Surrogate-model predictions

Task: estimate the ML-predicted HSE06 result for a vacancy left by a missing Ga atom immediately neighbouring a single Ga vacancy in wurtzite GaN [P63mc].
Answer: charge-neutral pair binding energy 1.22 eV

Q: What does estimated HSE06 give for an empty P lattice site next to Ti substituting for In in zinc-blende InP (remark: shallow levels aren't counted)?
A: The ε(+1/0) − E_V is 0.93 eV.